* PbZnGeO4 in #173: ML-r2SCAN+U formation enthalpy -1.67 eV atom⁻¹
* Fe4Sm3Ge4 in #38: ML-r2SCAN electrical resistivity at 300 K 163 μΩ cm
* Li6MgAlZnPO5 in #2: ML-r2SCAN (remark: without LO-TO splitting) highest Γ-point phonon frequency 763 1/cm
* junction between Cd0.75Mg0.25Te and In0.0625Ga0.9375Sb grown on InAs(110): ML-HSE06 with spin–orbit coupling (remark: this method failed a lab check) CBM of the second layer relative to the first layer -0.25 eV
* ThZrTi6Bi4Pb2O24 in #15: ML-r2SCAN formation enthalpy -2.68 eV atom⁻¹
* Ca8As5Br in #82: ML-r2SCAN formation enthalpy -1.51 eV atom⁻¹
* BaMg3Zr5Pt15O44 in P21/c: ML-r2SCAN and HSE06 low-frequency dielectric constant 12.8
* InGa2S4 in #227: ML-r2SCAN electrical resistivity at 300 K 101 μΩ cm
* Si3N4 in Fd-3m, N vacancy: ML-DD-RSH-CAM (remark: further charges may be stable) E(+/0) - E_VBM 4.43 eV
* Sr2MnTaO6 in #14: ML-HSE06 estimated bandgap energy 2.21 eV
* SnGe7P16 in Pm, (11-1) surface: ML-r2SCAN surface energy γ 0.20 J/m²
* Re(0001) on SrO(110) (rock salt structure): ML-r2SCAN+rVV10 with HSE06 band edges φ_Bn 1.33 eV
* Hf3Mn4Ir4RuO28 in #2: ML-HSE06 estimated bandgap energy 0.77 eV
* Ca2Pd3AgGe4 in #115: ML-r2SCAN plasma energy 5.21 eV
* NiTe2/1L-TiS3 contact: ML-r2SCAN+rVV10 unrelaxed interfacial cleavage energy 0.34 J/m²
* ZrGe2 on SiGe(110): ML-r2SCAN with HSE06 band edges (remark: this method failed a lab check) φ_Bn 0.66 eV